Estimates from a network trained on simulations (not simulated directly)

According to ML-r2SCAN+U, BaCu4O8 (R-3m) has an effective electron mass in the c direction of 13.9 m_0. According to ML-r2SCAN+rVV10, ZnCs₂H₄ (No. 136) has an effective electron mass in the c direction of 0.76 m_0. According to ML-r2SCAN+rVV10, AsF5 (C2/c) has an effective electron mass in the c direction of 0.81 m_0. According to ML-r2SCAN+rVV10, HgSrGeS₄ (No. 40) has an effective electron mass in the c direction of 0.40 m_0. According to ML-r2SCAN meta-GGA, RbTcO4 (Pnma) has an effective electron mass in the c direction of 8.4 m_0. According to ML-r2SCAN meta-GGA, YF3 (Pnma) has an effective electron mass in the c direction of 3.5 m_0. At the ML-r2SCAN meta-GGA level, Cr₃Al₂Mg₂Te₈S (No. 166) shows an effective electron mass in the c direction of 1.31 m_0. According to ML-r2SCAN+rVV10, C13H12N2O (P-1) has an effective electron mass in the c direction of 4.0 m_0. According to ML-r2SCAN meta-GGA, TaTl₂F₇ (No. 15) has an effective electron mass in the c direction of 3.3 m_0. According to ML-r2SCAN+U, CuSc2GaO6 (Ibca) has an effective electron mass in the c direction of 6.4 m_0. At the ML-r2SCAN+U level, B₄FeO₈ (No. 65) shows an effective electron mass in the c direction of 3.5 m_0. At the ML-r2SCAN meta-GGA level, Al₄CdAs₄Se (No. 160) shows an effective electron mass in the c direction of 0.45 m_0. According to ML-r2SCAN+rVV10, C6H5Cl2LiO4S (P21/c) has an effective electron mass in the c direction of 6.1 m_0. According to ML-r2SCAN+rVV10, TaK₃Se₂O₂ (No. 42) has an effective electron mass in the c direction of 1.22 m_0. At the ML-r2SCAN+rVV10 level, K₂SeBr₄ (No. 139) shows an effective electron mass in the c direction of 18.8 m_0. According to ML-r2SCAN meta-GGA, AgBe₃Ta₃BO₁₂ (No. 157) has an effective electron mass in the c direction of 5.9 m_0. According to ML-r2SCAN+rVV10, Bi₅Ca₂Rb₆Br₁₂F₇ (No. 4) has an effective electron mass in the c direction of 1.77 m_0. According to ML-r2SCAN meta-GGA, TcSrH₉ (No. 194) has an effective electron mass in the c direction of 0.72 m_0. According to ML-r2SCAN+rVV10, Cs2GeBr4 (Fdd2) has an effective electron mass in the c direction of 1.45 m_0. According to ML-r2SCAN meta-GGA, EuGaB3Se7 (Pmn21) has an effective electron mass in the c direction of 0.89 m_0. At the ML-r2SCAN meta-GGA level, Al₃Ge₂Sb₃ (No. 160) shows an effective electron mass in the c direction of 0.29 m_0. At the ML-r2SCAN+U+rVV10 level, Rb₃SbBr₆ (No. 167) shows an effective electron mass in the c direction of 1.06 m_0. At the ML-r2SCAN+U level, ReGaV₅P₆O₂₈ (No. 102) shows an effective electron mass in the c direction of 15.0 m_0. At the ML-r2SCAN+rVV10 level, SnInRbF₆ (No. 149) shows an effective electron mass in the c direction of 1.04 m_0. According to ML-r2SCAN meta-GGA, Ta₆MgSr₃Sb₂O₂₄ (No. 147) has an effective electron mass in the c direction of 2.23 m_0. According to ML-r2SCAN meta-GGA, GaInSc₃Y₃S₁₂ (No. 9) has an effective electron mass in the c direction of 1.12 m_0. At the ML-r2SCAN+rVV10 level, Rb4OCl2 (I4/mmm) shows an effective electron mass in the c direction of 0.48 m_0. At the ML-r2SCAN meta-GGA level, ScCdCsF₆ (No. 74) shows an effective electron mass in the c direction of 0.74 m_0. According to ML-r2SCAN meta-GGA, Sc₃CsO₅ (No. 155) has an effective electron mass in the c direction of 1.36 m_0. According to ML-r2SCAN meta-GGA, Np₂U₂S₇ (No. 15) has an effective electron mass in the c direction of 2.50 m_0. According to ML-r2SCAN meta-GGA, lanthanum trifluoride (No. 63) has an effective electron mass in the c direction of 17.9 m_0. At the ML-r2SCAN+U level, Ca2Gd2MgMnO8 (P-1) shows an effective electron mass in the c direction of 2.82 m_0.